What's the ML-estimated static dielectric constant of DyHfTaTi2O10? It's 24.0.

What's the ML-estimated band gap of Na5ZrAs3 (sodium zirconium arsenide)? It's 1.2 eV.

What's the ML-estimated melting temperature of Ti0.9Ga0.1 intermetallic? It's 1400 K.

What's the ML-estimated refractive index of HgPH4Cl3? It's 1.76.

What's the ML-estimated heat of formation of CsAgTe (cesium silver telluride)? It's -0.74 eV/atom.

What's the ML-estimated a-axis length of Ca2PdSi3 (P6/mmm)? It's 8.51 angstroms.

What's the ML-estimated θ_D of ScFe (Pm-3m)? It's 364 kelvins.

What's the ML-estimated band gap of FeTmS3? It's 0.17 eV.

What's the ML-estimated band gap of Mg0.2Ni0.8GeO3? It's 3.9 eV.

What's the ML-estimated θ_D of GdSnPt intermetallic? It's 212 kelvins.

What's the ML-estimated electron work function of LaP6 (lanthanum phosphide)? It's 4.4 eV.

What's the ML-estimated a-axis length of Er5Al24 intermetallic (I-43m)? It's 3.841 angstroms.

What's the ML-estimated volume modulus of TiNb2C (titanium niobium carbide)? It's 220 GPa.

What's the ML-estimated band gap of RbGa5Hg4Te12 (rubidium gallium mercury telluride)? It's 1.2 eV.

What's the ML-estimated band gap of NaBiP2S6? It's 2.1 eV.

What's the ML-estimated elastic constant C11 of Ca3Dy2Hf2Si6O22? It's 210 gigapascals.